formula  space group  system  theory  surface energy [J/m2]
BiTiSe2  R-3m  (40-41) surface  ML-r2SCAN+rVV10  0.48
TiV₂Ir (110)  F4̄3m  -  ML-r2SCAN meta-GGA  2.68
calcium magnesium tungstate (Ca₂MgWO₆)  C2/m  (001)-oriented surface  ML-r2SCAN meta-GGA  1.34
C₄H₄CdN₁₀ (010)  Pbcn  -  ML-r2SCAN+rVV10  0.24